Machine-learning estimates, not calculations

We ran ML-r2SCAN+rVV10 on a hexagonal TaB$_2$(0001)/cubic LiCl(100) junction (remark: this method failed a lab check: work of separation) and found that its W$_{sep}$ is 0.37 J/m2.

When Ni(111) on Al2SiO5(001) (andalusite structure) is calculated with ML-r2SCAN+rVV10 (remark: this method failed a lab check: a work of adhesion's change between two substrates), the W$_{sep}$ is 1.08 J/m2.

We ran ML-r2SCAN+rVV10 on a tetragonal AgAlSe$_2$(110)/tetragonal AgGaSe$_2$(110) junction and found that its W$_{sep}$ is 0.92 J/m2.

When a cubic HfC(100)/C49 ZrSi$_2$(021) junction is calculated with ML-r2SCAN+rVV10, the W$_{sep}$ is 2.08 J/m2.

When Fd-3m Pd13Te3(111) on Fm-3m Mg2Ge(111) is calculated with ML-r2SCAN+rVV10 (remark: this method failed a lab check: work of separation), the W$_{sep}$ is 2.8 J/m2.

When a cubic YSe(100)/tetragonal LaOBr(001) junction is calculated with ML-r2SCAN+rVV10 (remark: this method failed a lab check: work of separation), the W$_{sep}$ is 0.76 J/m2.

When Cmc21 Ge2ON2(110) on C2/m As2Te3(001) is calculated with ML-r2SCAN+rVV10, the W$_{sep}$ is 0.65 J/m2.

We ran ML-r2SCAN+rVV10 on a rhombohedral Ni$_3$C(10$\bar{1}$4)/SiC(100) (F$\bar{4}$3m) junction (remark: this method failed a lab check: work of separation) and found that its W$_{sep}$ is 5.47 J/m2.

We ran ML-r2SCAN+rVV10 on Pm-3m ScPt3(111) on Fm-3m LaS(100) and found that its W$_{sep}$ is 2.31 J/m2.

When a cubic LaPb$_3$(110)/cubic Co$_2$MnSi(110) junction is calculated with ML-r2SCAN+rVV10, the W$_{sep}$ is 2.11 J/m2.

We ran ML-r2SCAN+rVV10 on Pm-3m SrMg(110) on I-42d CuInSe2(110) (remark: this method failed a lab check: work of separation) and found that its W$_{sep}$ is 1.65 J/m2.

We ran ML-r2SCAN+rVV10 on CoAl(110)/SiO$_2$(110) (rutile structure) (remark: this method failed a lab check: a work of adhesion's change between two substrates) and found that its W$_{sep}$ is 1.13 J/m2.

When an orthorhombic CaCl$_2$(010)/tetragonal Ba$_4$Sb$_2$O(101) junction is calculated with ML-r2SCAN+rVV10, the W$_{sep}$ is 0.46 J/m2.

We ran ML-r2SCAN+rVV10 on a B2 TbMg(100)/orthorhombic ScSi(001) junction and found that its W$_{sep}$ is 2.32 J/m2.

We ran ML-r2SCAN+rVV10 on a hexagonal Sm(0001)/A15 Nb$_3$Au(111) junction and found that its W$_{sep}$ is 3.23 J/m2.

When an orthorhombic PtSi(011)/rhombohedral Ni$_3$S$_2$(10$\bar{1}$1) junction is calculated with ML-r2SCAN+rVV10, the W$_{sep}$ is 1.59 J/m2.